Machine-learning estimates, not calculations

Q: What does ML-predicted HSE06 hybrid DFT give for the Be_Zr–Sr_Hf center in HZO (HfZrO4) [Pc, monoclinic] (ordered arrangement of the alloy atoms)?
A: The complex binding energy (energy cost of separating the pair) for neutral defects is 2.11 eV.

Task: estimate the ML-estimated HSE06 hybrid DFT result for the F_O–N_i center in alpha-quartz silica.
Answer: complex binding energy (energy cost of separating the pair) for neutral defects 5.23 eV

Task: estimate the ML-predicted HSE06 hybrid DFT result for the Pd_Si–Pt_Si center in c-silicon.
Answer: complex binding energy (energy cost of separating the pair) for neutral defects 1.22 eV

Task: estimate the surrogate HSE06 hybrid DFT result for substitutional Hf on the Zn site adjacent to substitutional K on the Zn site in ZnO.
Answer: complex binding energy (energy cost of separating the pair) for Hf_Zn^{••} + K_Zn′ -> (Hf_Zn-K_Zn)^{•} 0.99 eV

Q: What does ML-predicted HSE06 hybrid DFT give for the Se_As–W_Ga center in zinc blende gallium arsenide?
A: The complex binding energy (energy cost of separating the pair) for Se_As^{•} + W_Ga^{×} -> (Se_As-W_Ga)^{•} is 0.33 eV.

Q: What does ML-HSE06 hybrid DFT give for the Cl_O–Zr_In center in bixbyite indium oxide [Ia-3, cubic]?
A: The complex binding energy (energy cost of separating the pair) for neutral defects is -0.59 eV.

Q: What does ML-HSE06 hybrid DFT give for the P_Hf–Si_Hf center in baddeleyite-type hafnium oxide?
A: The complex binding energy (energy cost of separating the pair) for P_Hf^{•} + Si_Hf^{×} -> (P_Hf-Si_Hf)^{•} is 0.92 eV.

Task: estimate the ML-predicted HSE06 hybrid DFT result for Li on Ga's site next to interstitial Na in beta-Ga2O3 [C2/m].
Answer: complex binding energy (energy cost of separating the pair) for Li_Ga^{•} + Na_i^{•} -> (Li_Ga-Na_i)^{••} 0.28 eV

Task: estimate the surrogate HSE06 hybrid DFT result for the Mn_Si–P_Ge center in zinc blende SiGe (ordered arrangement of the alloy atoms).
Answer: complex binding energy (energy cost of separating the pair) for EF at the CBM 0.9 eV

Task: estimate the surrogate HSE06 hybrid DFT result for the Fe_i–K_i center in monoclinic zirconia [P2_1/c, monoclinic].
Answer: complex binding energy (energy cost of separating the pair) for EF at midgap -0.08 eV

Q: What does ML-estimated HSE06 hybrid DFT give for substitutional niobium on the zinc site neighboring substitutional boron on the zinc site in InGaZnO₄ [#10] (an ordered alloy)?
A: The complex binding energy (energy cost of separating the pair) for B_Zn^{•} + Nb_Zn^{••} -> (B_Zn-Nb_Zn)^{•••} is -0.24 eV.

Q: What does ML-HSE06 hybrid DFT give for the Cu_C–Se_C center in 3C-silicon carbide?
A: The complex binding energy (energy cost of separating the pair) for neutral defects is 3.25 eV.